Machine-learning estimates for real and hypothetical materials:

When Ba2Au3PdGe4 [P-4m2] is calculated with ML-r2SCAN, the bulk modulus divided by modulus of rigidity is 2.71.
We ran ML-r2SCAN on YTiAg$_4$In$_2$ intermetallic [#166] and found that its bulk modulus divided by modulus of rigidity is 3.72.
When CoLa$_4$MgRu$_3$U$_6$ [#58] is calculated with ML-r2SCAN, the bulk modulus divided by modulus of rigidity is 2.14.
When YPtAl$_6$ intermetallic [#123] is calculated with ML-r2SCAN, the bulk modulus divided by modulus of rigidity is 1.94.
When Mn5GePt [Cmcm] is calculated with ML-r2SCAN, the bulk modulus divided by modulus of rigidity is 1.91.
When Co$_9$Re$_3$Rh$_4$ intermetallic [#139] is calculated with ML-r2SCAN, the bulk modulus divided by modulus of rigidity is 2.08.
We ran ML-r2SCAN on Al5CuIn4 [P4/mmm] and found that its bulk modulus divided by modulus of rigidity is 4.41.
We ran ML-r2SCAN on Sc5Al2RuRhAu [P3m1] and found that its bulk modulus divided by modulus of rigidity is 2.43.
We ran ML-r2SCAN+rVV10 on S$_3$Se$_5$VW$_3$ [#160] and found that its bulk modulus divided by modulus of rigidity is 1.51.
We ran ML-r2SCAN on Y6MnGe2Se14 [P3] and found that its bulk modulus divided by modulus of rigidity is 2.24.
We ran ML-r2SCAN on TaHf$_4$N$_4$ (tantalum hafnium nitride) [#87] and found that its bulk modulus divided by modulus of rigidity is 1.67.
When ScMg2Ga [P4/mmm] is calculated with ML-r2SCAN, the bulk modulus divided by modulus of rigidity is 1.72.
We ran ML-r2SCAN+rVV10 on CsPb2I5 [I4/mcm] and found that its bulk modulus divided by modulus of rigidity is 1.68.
We ran ML-r2SCAN on Li$_2$Cd$_2$O$_3$ (lithium cadmium oxide) [#14] and found that its bulk modulus divided by modulus of rigidity is 2.49.
We ran ML-r2SCAN on Au3Pd [P63/mmc] and found that its bulk modulus divided by modulus of rigidity is 5.87.
When Ca$_2$Mg$_3$Pt$_2$Sn intermetallic [#8] is calculated with ML-r2SCAN, the bulk modulus divided by modulus of rigidity is 2.12.
When La2Gd3Y5S15 [Pnma] is calculated with ML-r2SCAN, the bulk modulus divided by modulus of rigidity is 1.89.
We ran ML-r2SCAN on BeGe$_2$P$_2$ [#115] and found that its bulk modulus divided by modulus of rigidity is 1.32.
We ran ML-r2SCAN on Li$_3$Al$_2$ intermetallic [#166] and found that its bulk modulus divided by modulus of rigidity is 1.049.
When MoCd$_8$As$_{15}$ (molybdenum cadmium arsenide) [#1] is calculated with ML-r2SCAN+rVV10, the bulk modulus divided by modulus of rigidity is 3.01.
When Sr2Pd2Ir [Immm] is calculated with ML-r2SCAN, the bulk modulus divided by modulus of rigidity is 2.57.
We ran ML-r2SCAN on Co7Ni2Pt3 [Pmmm] and found that its bulk modulus divided by modulus of rigidity is 2.33.
When SmAu2Si2 [I4/mmm, No. 139] is calculated with ML-r2SCAN, the bulk modulus divided by modulus of rigidity is 2.31.
We ran ML-r2SCAN+rVV10 on Fr$_5$Ba$_4$Pb$_6$Cl$_{25}$ (francium barium lead chloride) [#115] and found that its bulk modulus divided by modulus of rigidity is 2.55.
When Zr2Si3Sb [Cmcm] is calculated with ML-r2SCAN, the bulk modulus divided by modulus of rigidity is 1.33.
When CeS$_2$ (cerium sulfide) [#129] is calculated with ML-r2SCAN, the bulk modulus divided by modulus of rigidity is 2.12.
When Zn$_3$ZrIr$_4$ intermetallic [#123] is calculated with ML-r2SCAN, the bulk modulus divided by modulus of rigidity is 2.41.
We ran ML-r2SCAN on YBiWO$_6$ (yttrium bismuth tungsten oxide) [#163] and found that its bulk modulus divided by modulus of rigidity is 2.20.
We ran ML-r2SCAN on Ta$_5$Co intermetallic [#12] and found that its bulk modulus divided by modulus of rigidity is 2.63.
When Al$_2$BaS$_6$Si [#15] is calculated with ML-r2SCAN+rVV10, the bulk modulus divided by modulus of rigidity is 2.51.
When La$_5$AlSe$_4$ (lanthanum aluminum selenide) [#87] is calculated with ML-r2SCAN+rVV10, the bulk modulus divided by modulus of rigidity is 1.83.
We ran ML-r2SCAN+U on As$_2$CoNi$_2$O$_{10}$ [#14] and found that its bulk modulus divided by modulus of rigidity is 1.66.